| formula | space group | theory | result |
|---|---|---|---|
| Ba$_{8}$AlRh$_{7}$F$_{40}$ | P$\bar{1}$ | ML-r²SCAN+U | predicted bandgap 1.24 eV |
| SrZnTaAs$_{3}$ | Cc | ML-HSE | static dielectric constant 16.6 |